Machine-learning estimates for possibly hypothetical materials:

LaHBr₂ (2L)
functional: ML-r2SCAN+rVV10
remark: this method failed a lab check
work of separation W_sep: 0.212 J/m2

Hf4Ge8C6S2O in R3m, (0001) surface
functional: ML-r2SCAN
surface formation energy: 0.10 J/m2

Al1 Cr3 Li4 O8 in P2/m, #10
functional: ML-r2SCAN+U
formation energy from the elements: -2.58 eV per atom

amorphous Al74Fe23Si3 oxynitride with 8% N
functional: ML-r2SCAN+rVV10
remark: a learned potential made the glass
mass density: 3.56 g/cm³

Fm-3m PrH2(111) on C2/m AlWO4(20-1)
functional: ML-r2SCAN+rVV10 with HSE06 band edges
remark: this method failed a lab check; 4f levels left out
Schottky barrier height for electrons: 0.31 eV

As1 Fe1 P1 (100) surface in P2₁/c, #14
functional: ML-r2SCAN
r2SCAN Ead(NH₂): -0.21 eV

ZrTe3 in Cmcm
functional: ML-PBEsol + spin-orbit coupling
room-temperature resistivity: 40.4 μΩ cm

Li3Sb in P63/mmc, O on Sb's site, in the growth that favours it most
functional: ML-r2SCAN+rVV10 with HSE06 band edges
remark: further charges may be stable
formation energy for EF in the middle of the band gap: 2.26 eV

La1 Mg1 Pd4 Sn2 in R-3m, #166
functional: ML-r2SCAN
modulus of elasticity in shear: 30.4 GPa

Bi4 Cu3 Lu3 in I-43d, #220
functional: ML-r2SCAN
formation energy from the elements: -0.48 eV per atom

K1 O8 P1 Sb2 in C2/c, #15
functional: ML-r2SCAN
modulus of elasticity in shear: 53 GPa

O1 Se7 Te8 Zn16 in Cm, #8, native Te interstitial
functional: ML-HSE06
remark: further charges may be stable
E(+/0) - E_VBM: 0.34 eV